Estimates for ideal, clean interfaces

Calculations on hexagonal NbSe2(0001) grown on cubic LaSn3(111) with ML-predicted r2SCAN+rVV10 yield a separation work of 1.08 J/m^2.
Calculations on C15 YNi2(110) grown on cubic GaAs(110) with ML-predicted r2SCAN+rVV10 (remark: this method failed a lab check: work of separation) yield a separation work of 2.31 J/m^2.
Calculations on Ni(001)/C49-type HfSi2(101) with ML-predicted r2SCAN+rVV10 (remark: this method has passed no lab check, and failed one on pairs that react) yield an ideal work of separation (W_sep) of 4.45 J/m^2.
Calculations on bcc Cr(100) grown on orthorhombic Y3Ge4(001) with ML-predicted r2SCAN+rVV10 yield a separation work of 2.44 J/m^2.
Calculations on hexagonal Cr2AlC(10-10) grown on trigonal MgI2(0001) with ML-predicted r2SCAN+rVV10 (remark: this method failed a lab check: work of separation) yield a separation work of 0.23 J/m^2.
Calculations on α-Ti3SiC2(0001) grown on orthorhombic K2PtS2(011) with ML-predicted r2SCAN+rVV10 (remark: this method failed a lab check: work of separation) yield a separation work of 2.23 J/m^2.
With ML-predicted r2SCAN+rVV10, we obtain for bcc Na(110) grown on orthorhombic Sr2PdO3(001) (remark: this method failed a lab check: work of separation) a separation work of 0.61 J/m^2.
With ML-predicted r2SCAN+rVV10, we obtain for tetragonal PaAs2(001) grown on monoclinic AlWO4(20-1) (remark: this method failed a lab check: work of separation) a separation work of 0.93 J/m^2.